Estimated by a model fitted to DFT

We ran ML-predicted HSE06 on Zr on Ga's site next to interstitial Be in InGaZnO4 [P2/m] (an ordered alloy) (remark: shallow levels aren't counted) and found that its trap level Et − Ev (+3/+1) is 2.93 eV.
We ran estimated HSE06 on the complex formed by substitutional Hf on the Si site and Fe in an interstitial position (Hf_Si–Feᵢ) in β-silicon nitride [P6₃/m, No. 176] (remark: shallow levels aren't counted) and found that its trap level Et − Ev (0/-1) is 4.45 eV.
We ran surrogate HSE06 on the complex formed by substitutional Ag on the C site and substitutional F on the Si site (AgC–FSi) in 3C-silicon carbide [F4̄3m, No. 216] (remark: shallow levels aren't counted) and found that its trap level Et − Ev (+1/0) is 0.91 eV.
When the complex formed by substitutional In on the W site and Cu in an interstitial position (In_W–Cuᵢ) in 2H-tungsten diselenide [P6₃/mmc, No. 194] is calculated with ML-predicted HSE06 (remark: shallow levels aren't counted), the trap level Et − Ev (0/-1) is 0.21 eV.
When the complex formed by Be in an interstitial position and Mn in an interstitial position (Beᵢ–Mnᵢ) in monoclinic hafnium oxide [P2₁/c, No. 14] is calculated with ML-predicted HSE06 (remark: shallow levels aren't counted), the trap level Et − Ev (+6/+5) is 1.11 eV.
When Fe on Ga's site next to Te on As's site in zinc-blende GaAs [F-43m] is calculated with ML-estimated HSE06 (remark: shallow levels aren't counted), the trap level Et − Ev (+1/0) is 0.11 eV.
We ran ML-predicted HSE06 on the complex formed by substitutional N on the O site and substitutional Re on the Ga site (NO–ReGa) in β-gallium oxide (remark: shallow levels aren't counted) and found that its trap level Et − Ev (+2/+1) is 2.02 eV.
When the complex formed by substitutional Y on the B site and Co in an interstitial position (Y_B–Coᵢ) in cubic boron arsenide [F4̄3m, No. 216] is calculated with ML-predicted HSE06 (remark: shallow levels aren't counted), the trap level Et − Ev (+1/0) is 1.58 eV.
We ran ML-estimated HSE06 on the complex formed by substitutional Zn on the Y site and Na in an interstitial position (Zn_Y–Naᵢ) in bixbyite yttrium oxide (remark: shallow levels aren't counted) and found that its trap level Et − Ev (+1/0) is 0.81 eV.
When Ba on Zr's site next to Cu on Zr's site in monoclinic ZrO2 [P21/c] is calculated with ML-estimated HSE06 (remark: shallow levels aren't counted), the trap level Et − Ev (-4/-5) is 3.58 eV.
We ran ML-estimated HSE06 on the complex formed by substitutional Mn on the Ga site and substitutional Sr on the Ga site (MnGa–SrGa) in alpha-gallium nitride (remark: shallow levels aren't counted) and found that its trap level Et − Ev (+1/0) is 0.85 eV.
When the complex formed by substitutional Mo on the Al site and substitutional Ti on the Al site (MoAl–TiAl) in alpha-alumina [R3̄c, No. 167] is calculated with ML-estimated HSE06 (remark: shallow levels aren't counted), the trap level Et − Ev (+3/+2) is 2.15 eV.
We ran surrogate HSE06 on Be on Mo's site next to a vacancy of S in 2H-MoS2 [P63/mmc] (remark: shallow levels aren't counted) and found that its trap level Et − Ev (-1/-2) is 0.97 eV.
We ran estimated HSE06 on the complex formed by substitutional Sn on the Ge site and H in an interstitial position (Sn_Ge–Hᵢ) in alpha-quartz germanium dioxide (remark: shallow levels aren't counted) and found that its trap level Et − Ev (+1/-1) is 4.38 eV.
We ran surrogate HSE06 on the complex formed by substitutional Sb on the Si site and substitutional Ta on the Ge site (SbSi–TaGe) in zinc-blende Si₀.₅Ge₀.₅ (long-range-ordered alloy) (remark: shallow levels aren't counted) and found that its trap level Et − Ev (+1/0) is 0.85 eV.
We ran ML-predicted HSE06 on the complex formed by O on the Zr site and H in an interstitial position (O_Zr–Hᵢ) in ordered Hf₀.₅Zr₀.₅O₂ [Pc, No. 7] (long-range-ordered alloy) (remark: shallow levels aren't counted) and found that its trap level Et − Ev (+1/-1) is 2.89 eV.
We ran ML-HSE06 on the complex formed by substitutional As and Cr in an interstitial position (As_Si–Crᵢ) in diamond cubic silicon [Fd3̄m, No. 227] (remark: shallow levels aren't counted) and found that its trap level Et − Ev (+2/+1) is 0.61 eV.
When the complex formed by substitutional Lu on the Al site and substitutional Nb on the Al site (LuAl–NbAl) in wurtzite aluminum nitride is calculated with ML-HSE06 (remark: shallow levels aren't counted), the trap level Et − Ev (-1/-2) is 5.5 eV.
When the complex formed by substitutional Al on the Si site and substitutional Be on the Si site (AlSi–BeSi) in sinoite (disilicon dinitride oxide) is calculated with ML-HSE06 (remark: shallow levels aren't counted), the trap level Et − Ev (-1/-2) is 1.79 eV.
We ran estimated HSE06 on the complex formed by substitutional Ca on the In site and F in an interstitial position (Ca_In–Fᵢ) in CuAu-I ordered In₀.₅Ga₀.₅As (long-range-ordered alloy) (remark: shallow levels aren't counted) and found that its trap level Et − Ev (0/-2) is 0.43 eV.
When the complex formed by substitutional Ge and F in an interstitial position (Ge_C–Fᵢ) in cubic diamond (carbon) is calculated with surrogate HSE06 (remark: shallow levels aren't counted), the trap level Et − Ev (0/-1) is 0.68 eV.
When the complex formed by substitutional Al on the B site and Co in an interstitial position (Al_B–Coᵢ) in h-boron nitride is calculated with estimated HSE06 (remark: shallow levels aren't counted), the trap level Et − Ev (+1/0) is 3.18 eV.
We ran ML-predicted HSE06 on the complex formed by substitutional Cl on the O site and substitutional Si on the Ti site (ClO–SiTi) in rutile titanium dioxide (remark: shallow levels aren't counted) and found that its trap level Et − Ev (+3/+1) is 0.5 eV.